{"formula": "orthorhombic GdAlO3 (100) grown on tetragonal Ca4P2O (001)", "xc": "ML-r²SCAN+rVV10", "dipole potential step across the interface [eV]": 0.2}
{"formula": "AlPO4", "sg": "P-42c", "case": "(1 1 0)-oriented surface, from the bulk band edges", "xc": "ML-HSE06", "conduction band minimum below the vacuum level [eV]": 2.3}
{"formula": "CdMnGaO4", "sg": "P4122", "xc": "ML-r²SCAN+U", "hole eff. mass (c direction) [m_0]": 6}
{"formula": "V2O3(SeO3)2", "sg": "P21/c", "case": "Mo on the vanadium site (Mo_V)", "xc": "ML-r²SCAN+rVV10 with HSE06 band edges", "remark": "further charges may be stable", "(+1/0) level's depth below the conduction band minimum [eV]": 1.0}
{"formula": "Zr6Nb4Pd2O9", "sg": "C2/m", "xc": "ML-r2SCAN", "universal anisotropy index A^U": 0.4}
{"formula": "CoO(OH)", "sg": "Pmn21", "case": "at T = 300 K", "xc": "ML-r²SCAN+U", "κ_ph [W/(m K)]": 73}
{"formula": "Hf6Ge2SbAs", "sg": "P4mm", "xc": "ML-r2SCAN", "E_coh (SOC) [eV/atom]": 5.6}
{"formula": "ordered YSe0.8S0.2", "sg": "Immm", "xc": "ML-r2SCAN", "cohesive energy per atom [eV/atom]": 5.5}
{"formula": "Mo7O12", "sg": "P-3m1", "xc": "ML-PBEsol", "volume per atom [Å^3/atom]": 12}
{"formula": "AgSc5Se8", "sg": "F-43m", "case": "at T = 300 K", "xc": "ML-r2SCAN", "50% thermal conductivity accumulation frequency [1/cm]": 29}
{"formula": "C12H8CdN2O5", "sg": "Pnma", "xc": "ML-r²SCAN+rVV10 shifted to the HSE06 gap", "refractive index n (λ → ∞)": 1.8}
{"formula": "Sr8Mg7ZrAg14Sb2", "sg": "Pnma", "xc": "ML-r2SCAN", "R at λ = 633 nm [%]": 63}
{"formula": "Sc3CoS6", "sg": "R-3", "xc": "ML-r²SCAN + SOC", "k-linear spin-splitting coefficient of the valence band [eV Å]": 0.000}
{"formula": "Mn3(TeO3)2F2", "sg": "C2/m", "xc": "ML-r²SCAN+rVV10 shifted to the HSE06 gap", "ideal PCE at 0.5 μm absorber thickness (direct transitions only) [%]": 0}
{"formula": "TlFe2TiO6", "sg": "P1", "xc": "ML-r²SCAN+U", "volume magnetization μ_0M [T]": 0.01}
{"formula": "Y2Pd", "sg": "Pnma", "xc": "ML-r2SCAN", "modulus of elasticity [GPa]": 53}